Machine-learning estimates, not calculations

We ran surrogate r²SCAN+rVV10 on delafossite PtCoO2 (0001)/cubic TbHg (110) and found that its work of separation is 5.02 J/m².
When hexagonal PtSb (10-10)/hexagonal Li3P (0001) is calculated with surrogate r²SCAN+rVV10 (remark: this method failed a lab check: work of separation), the work of separation is 0.84 J/m².
When hexagonal Pt2Si3 (10-10)/C15 HfMo2 (100) is calculated with surrogate r²SCAN+rVV10, the work of separation is 4.58 J/m².
We ran surrogate r²SCAN+rVV10 on orthorhombic HfSi (210)/hexagonal Ti (10-11) and found that its work of separation is 3.63 J/m².